VSi$_{28}$C$_3$ in I-43m, #217
functional: ML-r2SCAN meta-GGA
reflectance (633 nm): 39.0 %

La4SbSe2S in P2/m
functional: ML-r2SCAN+rVV10
colour CIELAB (L*): 53.7

Sr$_3$Pt$_2$P$_4$ in C2/m, #12
functional: ML-r2SCAN meta-GGA
Debye temperature: 318 K

MnWF$_7$ in P2$_1$2$_1$2, #18
functional: ML-r2SCAN+U
distance to the next conduction band of its spin: 0.00 eV